ML-r2SCAN meta-GGA gives rhombohedral Sc₄PtCo₂Ga [R3̄m, #166] a single-crystal elastic constant C11 of 197 GPa. ML-r2SCAN meta-GGA gives MgSeO4 [Pnma] (at 300 K) a median relaxation time τ of the heat carriers of 5 ps.